Estimates, from a fitted model

ML-estimated bandgap [electron-volts]
DyV0.92Ni0.08O4 = 3.3
AgSiAsS = 2.0
Na2Zr(BO3)2 = 5.3
InSb2Se4Cl = 1.4
Al0.46Cd0.55Sb0.45Te0.54 = 1.8
Ni2Cd3AsI7 = 1.6
InHg7Se3S3Cl5 = 2.3
Sb2Se2.8S0.2 = 1.2